KO6OsPr2 (R3m, No. 160); ML-r2SCAN; vibrational free energy (1000 K) -268 meV/atom